Approximate values from a learned model for real and hypothetical materials (not calculations):

At the ML-HSE06 level, Gd2TiO3(TeO3) in P21/c shows an estimated minimum direct band gap of 2.98 eV.
At the ML-HSE06 level, KRbAl2Te2S2 in P-1 shows an estimated minimum direct band gap of 3.56 eV.
At the ML-HSE06 level, CuVO2(PO4) in P21/c shows an estimated minimum direct band gap of 3.63 eV.
At the ML-r2SCAN+D4 level, P2W2O11 in R-3m shows an estimated minimum direct band gap of 2.32 eV.
At the ML-r2SCAN level, sodium triborate in Pna21 shows an estimated minimum direct band gap of 6.58 eV.
According to ML-r2SCAN+rVV10, Ge8H10MnClN5O2Se2 in P21 has an estimated minimum direct band gap of 2.14 eV.
At the ML-HSE06 level, Mg6TiO8 in Cmcm shows an estimated minimum direct band gap of 5.33 eV.
At the ML-r2SCAN+rVV10 level, UBrCl2 in Cmcm shows an estimated minimum direct band gap of 0.82 eV.